{"compound": "Hf2Pt2Ga", "space_group": "P1, triclinic", "method": "ML-r²SCAN", "Im(ε) at 633 nm": 21}
{"compound": "Ca2GdY2O7", "space_group": "P-62m, hexagonal", "method": "ML-HSE06", "estimated smallest direct band-gap energy Eg,dir [eV]": 1.5}
{"compound": "C7H5NO5Sr", "space_group": "P-1, triclinic", "method": "ML-r2SCAN with spin–orbit coupling", "r²SCAN bandgap including SOC [eV]": 3.4}
{"compound": "La6As3Te2Se", "space_group": "C2/m, monoclinic", "method": "ML-r2SCAN+rVV10", "interconnect figure of merit ρλ [×10⁻¹⁶ Ω m²]": 26}
{"compound": "Zr2MnAl4Rh", "space_group": "P4/nmm, tetragonal", "method": "ML-r²SCAN", "remark": "probably metallic, and in good metals electrons carry most of the heat", "κ_min [W/mK]": 1.1}
{"compound": "WAg6Ga5", "space_group": "Immm, orthorhombic", "method": "ML-r²SCAN", "interband contribution to ε2 at 1.5 eV": 36}
{"compound": "KFe(TeO4)2", "space_group": "P321, trigonal", "method": "ML-r2SCAN+U", "hole eff. mass (ab plane) [m₀]": 7}
{"compound": "Ba2PdF6(100)/NaCl(100) interface", "method": "ML-r2SCAN+rVV10 with HSE06 band edges", "ΔEc (Ba2PdF6 relative to NaCl) [eV]": -2.2}